Surrogate-model predictions

formula & theory & remark & result \\
\hline
rock-salt NdS (100)/delafossite PtCoO$_2$ (01-12) stack & ML-estimated r²SCAN+rVV10 & - & work per unit area to separate the interface into two free surfaces 2.29 J/m^2 \\
Al(111) on B-ended Ta2B(001) (CuAl2 structure) & ML-estimated r²SCAN+rVV10 & this method has passed no lab check, and failed one on pairs that react & reversible work per unit area to separate the interface into two free surfaces 3.13 J/m^2 \\
cubic Lu$_2$Ti$_2$O$_7$ (110)/cubic CdS (110) stack & ML-estimated r²SCAN+rVV10 & - & work per unit area to separate the interface into two free surfaces 0.53 J/m^2 \\
cubic CoAl (100)/cubic NdSe (100) stack & ML-estimated r²SCAN+rVV10 & - & work per unit area to separate the interface into two free surfaces 3.1 J/m^2 \\
cubic ZnSe (110)/tetragonal BaHfN$_2$ (001) stack & ML-estimated r²SCAN+rVV10 & - & work per unit area to separate the interface into two free surfaces 0.6 J/m^2 \\
hexagonal Ta$_5$N$_6$ (0001)/orthorhombic GeS (100) stack & ML-estimated r²SCAN+rVV10 & this method failed a lab check: work of separation & work per unit area to separate the interface into two free surfaces 2.07 J/m^2 \\
Fd-3m Pd13Te3(100) on R-3m Ca2AsI(10-14) & ML-estimated r²SCAN+rVV10 & this method failed a lab check: work of separation & work per unit area to separate the interface into two free surfaces 1.58 J/m^2 \\
orthorhombic PbBr$_2$ (001)/cubic GaAs (111)A stack & ML-estimated r²SCAN+rVV10 & - & work per unit area to separate the interface into two free surfaces 0.35 J/m^2 \\
monoclinic Pd$_7$Se$_2$ (100)/CsCl-type NdCd (111) stack & ML-estimated r²SCAN+rVV10 & - & work per unit area to separate the interface into two free surfaces 3.69 J/m^2 \\
rhombohedral B$_{13}$C$_2$ (01-12)/perovskite GdScO$_3$ (100) stack & ML-estimated r²SCAN+rVV10 & this method failed a lab check: work of separation & work per unit area to separate the interface into two free surfaces 2.82 J/m^2 \\
film of Pt (001) on Ta$_2$Si (112) (CuAl2 structure) & ML-estimated r²SCAN+rVV10 & this method has passed no lab check, and failed one on pairs that react & reversible work per unit area to separate the interface into two free surfaces 5.11 J/m^2 \\
hexagonal NiAs (10-10)/rhombohedral Ga$_2$O$_3$ (01-12) stack & ML-estimated r²SCAN+rVV10 & this method failed a lab check: work of separation & work per unit area to separate the interface into two free surfaces 0.67 J/m^2 \\
hexagonal WC (10-10)/rhombohedral RbDyS$_2$ (0001) stack & ML-estimated r²SCAN+rVV10 & this method failed a lab check: work of separation & work per unit area to separate the interface into two free surfaces 0.39 J/m^2 \\
rock-salt ThSe (100)/InSe (0001) (P6$_3$/mmc) stack & ML-estimated r²SCAN+rVV10 & this method failed a lab check: work of separation & work per unit area to separate the interface into two free surfaces 0.46 J/m^2 \\
hexagonal Re (10-11)/hexagonal C (0001) stack & ML-estimated r²SCAN+rVV10 & - & work per unit area to separate the interface into two free surfaces 0.99 J/m^2 \\
Fd-3m Bi2Ru2O7(111) on I41/amd GdVO4(100) & ML-estimated r²SCAN+rVV10 & this method failed a lab check: work of separation & work per unit area to separate the interface into two free surfaces 1.29 J/m^2 \\
Imm2 Cu2GeTe3(101) on Fd-3m LaNi2(100) & ML-estimated r²SCAN+rVV10 & - & work per unit area to separate the interface into two free surfaces 2.46 J/m^2 \\
orthorhombic Ir$_2$Si (001)/trigonal Ho$_2$O$_2$Se (0001) stack & ML-estimated r²SCAN+rVV10 & this method failed a lab check: work of separation & work per unit area to separate the interface into two free surfaces 1.47 J/m^2 \\
film of Ce (001) on Mo-terminated SrMoO$_3$ (001) (cubic perovskite structure) & ML-estimated r²SCAN+rVV10 & this method has passed no lab check, and failed one on pairs that react & reversible work per unit area to separate the interface into two free surfaces 2.86 J/m^2 \\
tetragonal NbAs (101)/α-Ti$_3$AlC$_2$ (0001) stack & ML-estimated r²SCAN+rVV10 & - & work per unit area to separate the interface into two free surfaces 3.67 J/m^2 \\
Heusler Co$_2$MnSn (100)/rhombohedral NaTlO$_2$ (10-14) stack & ML-estimated r²SCAN+rVV10 & this method failed a lab check: work of separation & work per unit area to separate the interface into two free surfaces 2.25 J/m^2 \\
hexagonal TaB$_2$ (0001)/cubic TaC (100) stack & ML-estimated r²SCAN+rVV10 & - & work per unit area to separate the interface into two free surfaces 4.08 J/m^2 \\
trigonal CaIr$_2$P$_2$ (10-10)/monoclinic Cu$_2$GeSe$_3$ (010) stack & ML-estimated r²SCAN+rVV10 & - & work per unit area to separate the interface into two free surfaces 1.39 J/m^2 \\
I4/mmm Gd2BiO2(101) on Fm-3m Co2MnSi(111) & ML-estimated r²SCAN+rVV10 & - & work per unit area to separate the interface into two free surfaces 2.44 J/m^2 \\
CrB-type NiB (111)/hexagonal Re (10-10) stack & ML-estimated r²SCAN+rVV10 & - & work per unit area to separate the interface into two free surfaces 4.76 J/m^2 \\
film of Ni (111) on LaAlO$_3$ (10−14) (rhombohedral perovskite structure) & ML-estimated r²SCAN+rVV10 & this method failed a lab check: a work of adhesion's change between two substrates & reversible work per unit area to separate the interface into two free surfaces 1.48 J/m^2 \\
P63/m Nb3Se4(10-10) on Pbam Ca2SnO4(101) & ML-estimated r²SCAN+rVV10 & this method failed a lab check: work of separation & work per unit area to separate the interface into two free surfaces 1.59 J/m^2 \\
Cs₂PtCl₆(100) (Fm-3m)/BeSe(100) (F-43m) & ML-estimated r²SCAN+rVV10 & - & work per unit area to separate the interface into two free surfaces 0.36 J/m^2 \\
Fd-3m ScNi2(111) on Pm-3m Ti3AlN(111) & ML-estimated r²SCAN+rVV10 & - & work per unit area to separate the interface into two free surfaces 4.65 J/m^2 \\
tetragonal PdHg (110)/cubic AlP (110) stack & ML-estimated r²SCAN+rVV10 & this method failed a lab check: work of separation & work per unit area to separate the interface into two free surfaces 1.28 J/m^2 \\
Fm-3m ZrN(100) on P63/mmc Ti3Al(10-10) & ML-estimated r²SCAN+rVV10 & - & work per unit area to separate the interface into two free surfaces 2.75 J/m^2 \\
orthorhombic Pd$_3$Te$_2$ (010)/orthorhombic LaInO$_3$ (100) stack & ML-estimated r²SCAN+rVV10 & this method failed a lab check: work of separation & work per unit area to separate the interface into two free surfaces 1.05 J/m^2 \\